Estimated by a model fitted to DFT

We ran estimated r²SCAN+rVV10 on the cubic TbHg(100)/cubic YB<sub>12</sub>(110) interface and found that its interfacial work of separation is 3.72 J/m2.
We ran estimated r²SCAN+rVV10 on the fluorite-type PtIn<sub>2</sub>(111)/monoclinic ZrSe<sub>3</sub>(001) interface (remark: this method failed a lab check: work of separation) and found that its interfacial work of separation is 0.75 J/m2.